Values estimated by a neural network for materials that may not exist.

[ML-DFT (r2SCAN)] LiScPd [Pbcm]: v_l = 4.39 km/s
[ML-r2SCAN+rVV10] GeSb4Se4 [P-3m1]: v_l = 3.33 km/s
[ML-DFT (r2SCAN)] La8Ge5Sb [I-4]: v_l = 3.83 km/s
[ML-DFT (r2SCAN)] Nb4Y2C [Fd-3m]: v_l = 5.22 km/s
[ML-DFT (r2SCAN)] Er3Ni6Al2 [Im-3m]: v_l = 4.76 km/s
[ML-DFT (r2SCAN)] AcNi4In12 [Im-3]: v_l = 3.86 km/s
[ML-DFT (r2SCAN)] Al3Rh2Sn4 [C2/m]: v_l = 4.36 km/s
[ML-DFT (r2SCAN)] Y2BiInS6 [R3]: v_l = 4.67 km/s
[ML-DFT (r2SCAN)] WIr7 [Fm-3m]: v_l = 5.69 km/s
[ML-DFT (r2SCAN)] Na12Sc6SiSn2As6Se9 [P3m1]: v_l = 4.49 km/s
[ML-DFT (r2SCAN)] Ti2W2C3 [Cmmm]: v_l = 6.89 km/s
[ML-DFT (r2SCAN)] Sc2Pd4BSn [P4_2/mnm]: v_l = 4.90 km/s
[ML-DFT (r2SCAN)] Ba3Zr2Ge4 [C2/m]: v_l = 3.84 km/s
[ML-DFT (r2SCAN)] Sc4Ga7Si6 [Im-3m]: v_l = 5.25 km/s
[ML-DFT (r2SCAN)] Ca2AlGaGe [I4/m]: v_l = 5.14 km/s
[ML-DFT (r2SCAN)] Sc8Ga2Sn [C2/m]: v_l = 5.16 km/s